A fitted model's guesses for real and hypothetical materials (not simulated directly)

We ran an ML model of a dielectric-dependent hybrid + spin-orbit coupling on the β-Al0.25In0.25Ga1.5O3/β-Ga0.75Al1.25O3 interface (substrate: β-AlGaO3(010)) (remark: this method failed a lab check) and found that its conduction band offset Ec(β-Al1.25Ga0.75O3) − Ec(β-Al0.25In0.25Ga1.5O3) is 1.44 eV.
When the β-In0.5Al1.5O3/β-Ga2O3 interface (substrate: β-Al0.5Ga1.5O3(010)) is calculated with an ML model of a dielectric-dependent hybrid + spin-orbit coupling (remark: this method failed a lab check), the conduction band offset Ec(β-Ga2O3) − Ec(β-Al1.5In0.5O3) is -0.79 eV.
We ran an ML model of a dielectric-dependent hybrid + spin-orbit coupling on the NaNbO3/PbTiO3 interface (substrate: LSAT(001)) (remark: this method failed a lab check) and found that its conduction band offset Ec(PbTiO3) − Ec(NaNbO3) is 0.21 eV.
We ran an ML model of a dielectric-dependent hybrid + spin-orbit coupling on the β-Al0.5In0.25Ga1.25O3/β-Ga1.25Al0.75O3 interface (substrate: β-Al0.75Ga1.25O3(−201)) (remark: this method failed a lab check) and found that its conduction band offset Ec(β-Al0.75Ga1.25O3) − Ec(β-Al0.5In0.25Ga1.25O3) is 0.37 eV.
We ran an ML model of a dielectric-dependent hybrid + spin-orbit coupling on the Ca0.5Pb0.5Zr0.25Ti0.75O3/NaTaO3 interface (substrate: Sr0.5Pb0.5TiO3(001)) (remark: this method failed a lab check) and found that its conduction band offset Ec(NaTaO3) − Ec(Ca0.5Pb0.5Zr0.25Ti0.75O3) is 0.36 eV.
We ran an ML model of a dielectric-dependent hybrid + spin-orbit coupling on the NaTaO3/CaHfO3 interface (substrate: SrTiO3(001)) (remark: this method failed a lab check) and found that its conduction band offset Ec(CaHfO3) − Ec(NaTaO3) is 2.32 eV.
When the SrGeO3/NaSb0.25Nb0.75O3 interface (substrate: KTaO3(001)) is calculated with an ML model of a dielectric-dependent hybrid + spin-orbit coupling (remark: this method failed a lab check), the conduction band offset Ec(NaNb0.75Sb0.25O3) − Ec(SrGeO3) is 1.05 eV.
When the β-Al0.5In0.25Ga1.25O3/β-Ga1.5In0.5O3 interface (substrate: β-Al0.5In0.25Ga1.25O3(010)) is calculated with an ML model of a dielectric-dependent hybrid + spin-orbit coupling (remark: this method failed a lab check), the conduction band offset Ec(β-In0.5Ga1.5O3) − Ec(β-Al0.5In0.25Ga1.25O3) is -0.69 eV.
We ran an ML model of a dielectric-dependent hybrid + spin-orbit coupling on β-Y2O3/β-Al0.25In0.25Ga1.5O3 on β-Al0.25In0.25Ga1.5O3(001) (remark: this method failed a lab check) and found that its conduction band offset Ec(β-Al0.25In0.25Ga1.5O3) − Ec(β-Y2O3) is -1.87 eV.
When the β-AlGaO3/β-Al0.75In0.5Ga0.75O3 interface (substrate: β-Al1.25Ga0.75O3(010)) is calculated with an ML model of a dielectric-dependent hybrid + spin-orbit coupling (remark: this method failed a lab check), the conduction band offset Ec(β-Al0.75In0.5Ga0.75O3) − Ec(β-AlGaO3) is -1.33 eV.
We ran an ML model of a dielectric-dependent hybrid + spin-orbit coupling on CaHf0.25Ti0.75O3/Ba0.5Pb0.5Sn0.25Ti0.75O3 on KTa0.75Nb0.25O3(001) (remark: this method failed a lab check) and found that its conduction band offset Ec(Ba0.5Pb0.5Sn0.25Ti0.75O3) − Ec(CaHf0.25Ti0.75O3) is -0.37 eV.
We ran an ML model of a dielectric-dependent hybrid + spin-orbit coupling on the β-Ga2O3/β-In0.5Al0.5GaO3 interface (substrate: β-Al0.75Ga1.25O3(−201)) (remark: this method failed a lab check) and found that its conduction band offset Ec(β-Al0.5In0.5GaO3) − Ec(β-Ga2O3) is 0.03 eV.
We ran an ML model of a dielectric-dependent hybrid + spin-orbit coupling on the β-Ga2O3/β-In0.5Al1.5O3 interface (substrate: β-Al1.5Ga0.5O3(010)) (remark: this method failed a lab check) and found that its conduction band offset Ec(β-Al1.5In0.5O3) − Ec(β-Ga2O3) is 0.76 eV.
When the PbTi0.5Sn0.5O3/KNbO3 interface (substrate: PbZrO3(001)) is calculated with an ML model of a dielectric-dependent hybrid + spin-orbit coupling (remark: this method failed a lab check), the conduction band offset Ec(KNbO3) − Ec(PbSn0.5Ti0.5O3) is -0.88 eV.
We ran an ML model of a dielectric-dependent hybrid + spin-orbit coupling on the BaTiO3/YGaO3 interface (substrate: KTaO3(001)) (remark: this method failed a lab check) and found that its conduction band offset Ec(YGaO3) − Ec(BaTiO3) is 2.06 eV.
When the Sr0.5Ca0.5Hf0.5Sn0.5O3/LaSc0.75Ga0.25O3 interface (substrate: K0.5Ag0.5TaO3(001)) is calculated with an ML model of a dielectric-dependent hybrid + spin-orbit coupling (remark: this method failed a lab check), the conduction band offset Ec(LaGa0.25Sc0.75O3) − Ec(Sr0.5Ca0.5Hf0.5Sn0.5O3) is 0.30 eV.
We ran an ML model of a dielectric-dependent hybrid + spin-orbit coupling on β-Al1.5Ga0.5O3/β-Al1.25In0.25Ga0.5O3 on β-Al0.75Ga1.25O3(001) (remark: this method failed a lab check) and found that its conduction band offset Ec(β-Al1.25In0.25Ga0.5O3) − Ec(β-Al1.5Ga0.5O3) is -0.69 eV.
When the β-Al0.5In0.25Ga1.25O3/β-Al1.25In0.25Ga0.5O3 interface (substrate: β-Al0.5Ga1.5O3(010)) is calculated with an ML model of a dielectric-dependent hybrid + spin-orbit coupling (remark: this method failed a lab check), the conduction band offset Ec(β-Al1.25In0.25Ga0.5O3) − Ec(β-Al0.5In0.25Ga1.25O3) is 0.54 eV.
We ran an ML model of a dielectric-dependent hybrid + spin-orbit coupling on β-Al1.25Ga0.75O3/β-Al0.5Ga1.5O3 on β-Al0.25Ga1.75O3(−201) (remark: this method failed a lab check) and found that its conduction band offset Ec(β-Al0.5Ga1.5O3) − Ec(β-Al1.25Ga0.75O3) is -0.71 eV.
We ran an ML model of a dielectric-dependent hybrid + spin-orbit coupling on the β-Ga1.75In0.25O3/β-AlGa0.75In0.25O3 interface (substrate: β-AlIn0.25Ga0.75O3(001)) (remark: this method failed a lab check) and found that its conduction band offset Ec(β-AlIn0.25Ga0.75O3) − Ec(β-In0.25Ga1.75O3) is 0.71 eV.
We ran an ML model of a dielectric-dependent hybrid + spin-orbit coupling on the SrTi0.25Sn0.75O3/KNb0.5Ta0.5O3 interface (substrate: BaSnO3(001)) (remark: this method failed a lab check) and found that its conduction band offset Ec(KTa0.5Nb0.5O3) − Ec(SrSn0.75Ti0.25O3) is -1.30 eV.
We ran an ML model of a dielectric-dependent hybrid + spin-orbit coupling on the β-Al0.75In0.5Ga0.75O3/β-Al0.25In0.5Ga1.25O3 interface (substrate: β-Ga2O3(010)) (remark: this method failed a lab check) and found that its conduction band offset Ec(β-Al0.25In0.5Ga1.25O3) − Ec(β-Al0.75In0.5Ga0.75O3) is -0.27 eV.
When the β-Ga2O3/β-Ga0.5Al1.5O3 interface (substrate: β-Al1.25In0.25Ga0.5O3(001)) is calculated with an ML model of a dielectric-dependent hybrid + spin-orbit coupling (remark: this method failed a lab check), the conduction band offset Ec(β-Al1.5Ga0.5O3) − Ec(β-Ga2O3) is 1.34 eV.
We ran an ML model of a dielectric-dependent hybrid + spin-orbit coupling on the KSb0.25Ta0.75O3/BaGe0.75Hf0.25O3 interface (substrate: Sr0.5Ca0.5Zr0.25Ti0.75O3(001)) (remark: this method failed a lab check) and found that its conduction band offset Ec(BaHf0.25Ge0.75O3) − Ec(KTa0.75Sb0.25O3) is 0.04 eV.
We ran an ML model of a dielectric-dependent hybrid + spin-orbit coupling on the LaIn0.75Al0.25O3/PbTi0.75Zr0.25O3 interface (substrate: PbTiO3(001)) (remark: this method failed a lab check) and found that its conduction band offset Ec(PbZr0.25Ti0.75O3) − Ec(LaAl0.25In0.75O3) is -2.14 eV.
We ran an ML model of a dielectric-dependent hybrid + spin-orbit coupling on the La0.5Bi0.5Sc0.5In0.5O3/PbTiO3 interface (substrate: Sr0.5Pb0.5TiO3(001)) (remark: this method failed a lab check) and found that its conduction band offset Ec(PbTiO3) − Ec(La0.5Bi0.5Sc0.5In0.5O3) is -1.33 eV.
When the SrGe0.25Hf0.75O3/Pb0.5Sr0.5SnO3 interface (substrate: Ba0.5Pb0.5SnO3(001)) is calculated with an ML model of a dielectric-dependent hybrid + spin-orbit coupling (remark: this method failed a lab check), the conduction band offset Ec(Sr0.5Pb0.5SnO3) − Ec(SrHf0.75Ge0.25O3) is -2.48 eV.
When the KTaO3/Pb0.5Ca0.5SnO3 interface (substrate: Ba0.5Sr0.5Hf0.75Ti0.25O3(001)) is calculated with an ML model of a dielectric-dependent hybrid + spin-orbit coupling (remark: this method failed a lab check), the conduction band offset Ec(Ca0.5Pb0.5SnO3) − Ec(KTaO3) is 0.17 eV.
We ran an ML model of a dielectric-dependent hybrid + spin-orbit coupling on the β-Ga1.25Al0.75O3/β-Al1.5In0.25Ga0.25O3 interface (substrate: β-Al1.25Ga0.75O3(010)) (remark: this method failed a lab check) and found that its conduction band offset Ec(β-Al1.5In0.25Ga0.25O3) − Ec(β-Al0.75Ga1.25O3) is 0.13 eV.
When the AgTaO3/Na0.5K0.5SbO3 interface (substrate: Ba0.5Ca0.5TiO3(001)) is calculated with an ML model of a dielectric-dependent hybrid + spin-orbit coupling (remark: this method failed a lab check), the conduction band offset Ec(K0.5Na0.5SbO3) − Ec(AgTaO3) is -1.99 eV.
We ran an ML model of a dielectric-dependent hybrid + spin-orbit coupling on the SrZrO3/Pb0.5Ca0.5SnO3 interface (substrate: SrTiO3(001)) (remark: this method failed a lab check) and found that its conduction band offset Ec(Ca0.5Pb0.5SnO3) − Ec(SrZrO3) is -1.19 eV.
We ran an ML model of a dielectric-dependent hybrid + spin-orbit coupling on LaAlO3/NaNbO3 on AgNbO3(001) (remark: this method failed a lab check) and found that its conduction band offset Ec(NaNbO3) − Ec(LaAlO3) is -2.06 eV.